| compound | space group | case | method | result |
|---|---|---|---|---|
| Hf2TaAg | P4/mmm | neutral Ag vacancy, Ag-rich | ML-r2SCAN meta-GGA | defect formation energy 1.49 eV |
| SmCuMnSe3 | P-1 | - | ML-r²SCAN and HSE06 | static dielectric constant 17.4 |